These calculated values have been blurred a little, so none is exact

| Formula | Symmetry | System | Functional | Remark | Result |
|---|---|---|---|---|---|
| hexagonal GeO<sub>2</sub> | - | Si substituting for Ge complexed with Si substituting for Ge | approximate HSE06 hybrid DFT | - | pair binding energy (Si<sub>Ge</sub> (q = 0) + Si<sub>Ge</sub> (q = 0) ⇌ (Si<sub>Ge</sub>–Si<sub>Ge</sub>) (q = 0), energy released on pairing) 0.08 eV |
| monoclinic HfO<sub>2</sub> | P2<sub>1</sub>/c | Sn substituting for Hf complexed with an O vacancy | approximate HSE06 hybrid DFT | - | pair binding energy (Sn<sub>Hf</sub> (q = 0) + V<sub>O</sub> (q = 0) ⇌ (Sn<sub>Hf</sub>–V<sub>O</sub>) (q = 0), energy released on pairing) 1.47 eV |
| GaSb-I | - | Si substituting for Sb complexed with the H interstitial | approximate HSE06 hybrid DFT | - | pair binding energy (neutral defects, energy released on pairing) 1.5 eV |
| quartz (SiO<sub>2</sub>) | P3<sub>2</sub>21 | S substituting for O complexed with Zr substituting for Si | approximate HSE06 hybrid DFT | S_O–Zr_Si(+3) may not be converged; S_O(+2) may not be converged; the host may rearrange around S_O(+2) | pair binding energy (S<sub>O</sub> (q = +2) + Zr<sub>Si</sub> (q = 0) + h⁺ ⇌ (S<sub>O</sub>–Zr<sub>Si</sub>) (q = +3), energy released on pairing) 2.82 eV |
| zinc blende SiGe | - | Sn substituting for Ge complexed with the O interstitial, atomically ordered alloy | approximate HSE06 hybrid DFT | Sn_Ge–O_i(0) can rearrange into a lower defect; Sn_Ge(0) can rearrange into a lower defect | pair binding energy (E<sub>F</sub> at midgap, energy released on pairing) -0.07 eV |
| ZnGaInO<sub>4</sub> | P2/m | Ga on the Zn site complexed with a Zn vacancy, atomically ordered alloy | approximate HSE06 hybrid DFT | - | pair binding energy (E<sub>F</sub> at midgap, energy released on pairing) 1.11 eV |
| wurtzite GaN | P63mc | As on N's site next to Mg on Ga's site | approximate HSE06 hybrid DFT | As_N–Mg_Ga can rearrange into a lower defect | pair binding energy (As<sub>N</sub> (q = +1) + Mg<sub>Ga</sub> (q = -1) ⇌ (As<sub>N</sub>–Mg<sub>Ga</sub>) (q = 0), energy released on pairing) 0.86 eV |
| w-AlN | - | Hf substituting for Al complexed with Si substituting for Al | approximate HSE06 hybrid DFT | - | pair binding energy (Hf<sub>Al</sub> (q = 0) + Si<sub>Al</sub> (q = +1) ⇌ (Hf<sub>Al</sub>–Si<sub>Al</sub>) (q = +1), energy released on pairing) 0.21 eV |
| β-Ga<sub>2</sub>O<sub>3</sub> | C2/m | Be substituting for Ga complexed with Be substituting for Ga | approximate HSE06 hybrid DFT | - | pair binding energy (Be<sub>Ga</sub> (q = -1) + Be<sub>Ga</sub> (q = 0) ⇌ (Be<sub>Ga</sub>–Be<sub>Ga</sub>) (q = -1), energy released on pairing) 0.19 eV |
| c-Si | - | Ge at a substitutional site complexed with the N interstitial | approximate HSE06 hybrid DFT | - | pair binding energy (Ge<sub>Si</sub> (q = 0) + N<sub>i</sub> (q = 0) ⇌ (Ge<sub>Si</sub>–N<sub>i</sub>) (q = 0), energy released on pairing) 0.05 eV |
| cubic Y<sub>2</sub>O<sub>3</sub> | Ia-3 | Al substituting for Y complexed with Al substituting for Y | approximate HSE06 hybrid DFT | the host may rearrange around Al_Y–Al_Y(+2) | pair binding energy (Al<sub>Y</sub> (q = +1) + Al<sub>Y</sub> (q = +1) ⇌ (Al<sub>Y</sub>–Al<sub>Y</sub>) (q = +2), energy released on pairing) 0.66 eV |
| h-BN | P63/mmc | Al on B's site next to O on N's site | approximate HSE06 hybrid DFT | - | pair binding energy (Al<sub>B</sub> (q = 0) + O<sub>N</sub> (q = +1) ⇌ (Al<sub>B</sub>–O<sub>N</sub>) (q = +1), energy released on pairing) 1.45 eV |
| MgO | Fm-3m | Li substituting for Mg complexed with Li substituting for Mg | approximate HSE06 hybrid DFT | - | pair binding energy (Li<sub>Mg</sub> (q = -1) + Li<sub>Mg</sub> (q = 0) ⇌ (Li<sub>Mg</sub>–Li<sub>Mg</sub>) (q = -1), energy released on pairing) -0.28 eV |
| rutile (TiO<sub>2</sub>) | - | Ga substituting for Ti complexed with the H interstitial | approximate HSE06 hybrid DFT | sensitive to the host's soft mode | pair binding energy (Ga<sub>Ti</sub> (q = -1) + H<sub>i</sub> (q = +1) ⇌ (Ga<sub>Ti</sub>–H<sub>i</sub>) (q = 0), energy released on pairing) 0.18 eV |
| alpha-Al<sub>2</sub>O<sub>3</sub> | - | Zn substituting for Al complexed with an Al vacancy | approximate HSE06 hybrid DFT | Zn_Al–v_Al can rearrange into a lower defect; v_Al can rearrange into a lower defect | pair binding energy (Zn<sub>Al</sub> (q = -1) + V<sub>Al</sub> (q = 0) ⇌ (Zn<sub>Al</sub>–V<sub>Al</sub>) (q = -1), energy released on pairing) 0.4 eV |
| HfSiO<sub>4</sub> | I4<sub>1</sub>/amd | Si on the Hf site complexed with the H interstitial | approximate HSE06 hybrid DFT | - | pair binding energy (Si<sub>Hf</sub> (q = 0) + H<sub>i</sub> (q = -1) ⇌ (Si<sub>Hf</sub>–H<sub>i</sub>) (q = -1), energy released on pairing) 3.28 eV |
| alpha-SnO | - | Ga substituting for Sn complexed with Y substituting for Sn | approximate HSE06 hybrid DFT | - | pair binding energy (Ga<sub>Sn</sub> (q = -1) + Y<sub>Sn</sub> (q = +1) ⇌ (Ga<sub>Sn</sub>–Y<sub>Sn</sub>) (q = 0), energy released on pairing) 0.53 eV |
| rhombohedral LaAlO3 | R-3c | Mg on Al's site next to Mg on Al's site | approximate HSE06 hybrid DFT | the host may rearrange around Mg_Al–Mg_Al(+2) | pair binding energy (Mg<sub>Al</sub> (q = +1) + Mg<sub>Al</sub> (q = +1) ⇌ (Mg<sub>Al</sub>–Mg<sub>Al</sub>) (q = +2), energy released on pairing) 0.74 eV |
| 4H-SiC | - | B substituting for C complexed with Si on the C site | approximate HSE06 hybrid DFT | - | pair binding energy (B<sub>C</sub> (q = 0) + Si<sub>C</sub> (q = +1) ⇌ (B<sub>C</sub>–Si<sub>C</sub>) (q = +1), energy released on pairing) 1.29 eV |
| diamond (C) | - | Be at a substitutional site complexed with Sn at a substitutional site | approximate HSE06 hybrid DFT | - | pair binding energy (neutral defects, energy released on pairing) 5.52 eV |
| monoclinic ZrO2 | P21/c | La on Zr's site next to Ti on Zr's site | approximate HSE06 hybrid DFT | - | pair binding energy (E<sub>F</sub> at midgap, energy released on pairing) 0.73 eV |
| ZrHfO<sub>4</sub> | Pc | La substituting for Zr complexed with N substituting for O, atomically ordered alloy | approximate HSE06 hybrid DFT | - | pair binding energy (neutral defects, energy released on pairing) 1.49 eV |
| bixbyite In2O3 | Ia-3 | interstitial F next to interstitial H | approximate HSE06 hybrid DFT | F_i can rearrange into a lower defect | pair binding energy (neutral defects, energy released on pairing) 2.35 eV |
| hexagonal La<sub>2</sub>O<sub>3</sub> | - | O vacancy complexed with the H interstitial | approximate HSE06 hybrid DFT | the atom fills the vacancy | pair binding energy (neutral defects, energy released on pairing) 2.61 eV |